Estimates, from a fitted model

tetragonal BaAg2Ge0.9P0.1S4 (space group #121) is described by an ML-estimated band gap of 2.2 electronvolts.